Approximate values from a learned model for possibly hypothetical materials

Ba4 In3 Sn1 [No. 25], (1 1 1)-oriented surface | ML-r2SCAN meta-GGA | electron work function: 2.74 eV
Rh2VGa [Fm-3m], (110) surface | ML-r²SCAN+rVV10 | electron work function: 4.75 eV
LuPd(110) [Pm-3m] on MoTe2(0001) [P6_3/mmc] | ML-r²SCAN+rVV10 with HSE06 band edges (remark: this method failed a lab check) | n-SBH: 0.31 eV
Ag(100)–1L GaSe interface | ML-r²SCAN+rVV10 | unrelaxed work of adhesion: 0.52 J/m2
amorphous P66Ir34 oxide | ML-r2SCAN meta-GGA (remark: a learned potential made the glass) | static dielectric constant ε_0: 7.6
divanadium pentoxide (V2O5) [No. 9], tin-on-vanadium substitution | ML-DD-RSH-CAM (remark: further charges may be stable) | E(−/0) - E_VBM: 1.86 eV
Au1 Mg1 Pd2 [No. 123] | ML-r2SCAN meta-GGA | ΔE_f: -0.54 eV/atom
In0.25Al0.3125Ga0.4375As/In0.375Al0.5625Ga0.0625As0.125P0.875 heterojunction (substrate: GaAs(001)) | ML-HSE06 + spin-orbit coupling (remark: this method failed a lab check) | conduction band offset of In0.375Al0.5625Ga0.0625As0.125P0.875 with respect to In0.25Al0.3125Ga0.4375As: 0.02 eV
BaS3(100) [P-42_1m] deposited on Pt3Te4(0001) [R-3m] | ML-r²SCAN+rVV10 (remark: this method failed a lab check) | work of separation: 0.41 J/m2
amorphous Zr61Te39 oxide | ML-r²SCAN+rVV10 (remark: a learned potential made the glass) | formation energy: -2.64 eV/atom
Cd2 Cl6 Ge1 [No. 4] | ML-r²SCAN+rVV10 | hole effective mass m_p*: 2.18 m₀
amorphous As oxynitride with 40% N | ML-r2SCAN meta-GGA (remark: a learned potential made the glass) | predicted gap with tail states: 2.30 eV
Ag2 Ba6 In3 Mg3 [No. 6] | ML-r2SCAN meta-GGA | K_0: 22.3 GPa
amorphous 33.8Ta2O5–20Al2O3–29.2HfO2–16.9SiO2 (mol%) | ML-r²SCAN+rVV10 (remark: a learned potential made the glass) | volumetric mass density: 6.48 g/cm3
Ba1 La2 O5 Pt1 [No. 127], evaluated at temperature T = 300 K | ML-r2SCAN meta-GGA | lattice thermal conductivity without isotope scattering: 2.50 W/mK
Cu1 Lu3 O5 [No. 11], (0 0 1)-oriented surface | ML-r2SCAN meta-GGA | VBM depth below vacuum: 5.25 eV
Ba3 Mn2 O9 Ru1 [No. 8] | ML-r²SCAN+U | rigidity modulus: 55 GPa
Cs5PaS5 [C2], (22-1) surface | ML-r²SCAN+rVV10 | specific surface energy: 0.31 J/m2
KAlSi2O6 [C2/c], S on O's site | ML-HSE06 hybrid DFT (remark: further charges may be stable) | E(−/0) - E_VBM: 6.40 eV
Ru1 Te1 Zn1 [No. 76], tin-on-tellurium substitution, at the chemical potential limit most favorable to the defect | ML-r²SCAN with HSE06 band edges (remark: further charges may be stable) | defect formation energy with E_F halfway between the VBM and CBM: 1.12 eV
amorphous SiO2/HfO2 with an oxide layer of 50% Li and 50% Zr | ML-r2SCAN meta-GGA (remark: a learned potential made the glass; this method failed a lab check; the HfO2 is largely crystalline) | V_th shift: -0.561 V
C10H12F6O6 [No. 14] | ML-HSE06 hybrid DFT | predicted band gap E_g: 6.83 eV
VN(100) [Fm-3m] on HgF2(110) [Fm-3m] | ML-r²SCAN+rVV10 with HSE06 band edges (remark: this method failed a lab check) | n-SBH: -0.15 eV
bismuth antimonide (BiSb) [No. 51] | ML-r²SCAN+rVV10 | rigidity modulus: 16.4 GPa
Cl1 H3 Sr2 [No. 164], (0001)-oriented surface, from the bulk band edges | ML-r2SCAN meta-GGA | VBM depth below vacuum: 4.83 eV
B2 Pt3 Rh3 [No. 63] | ML-r2SCAN meta-GGA | ΔE_f: -0.21 eV/atom
amorphous Ni44W45Ir7Zr4 | ML-r2SCAN meta-GGA (remark: a learned potential made the glass; the modulus is about 15% above a fully relaxed glass's) | Young's modulus E: 180 GPa
Y3CdP [Imma], neutral P vacancy, P-rich | ML-r2SCAN meta-GGA | formation enthalpy: 4.56 eV
In1 K1 Se2 [No. 15] | ML-r2SCAN meta-GGA | high-frequency dielectric constant ε_∞ (r2SCAN): 4.79
La3 Sn2 Zn1 [No. 63], (1 0 0)-oriented surface | ML-r²SCAN+rVV10 | specific surface energy: 0.98 J/m2
La2AlBS6 [C2/m] | ML-r2SCAN meta-GGA | ε_∞: 6.63
Al4 Ga1 Lu3 O12 [No. 81] | ML-r²SCAN+rVV10 | static relative permittivity: 14.1